Machine-learning estimates, not calculations

At the ML-HSE06 level, Fe on Al's site next to a vacancy of Al in sapphire (Al2O3) shows a complex binding energy with E_F at mid-gap of 0.39 eV.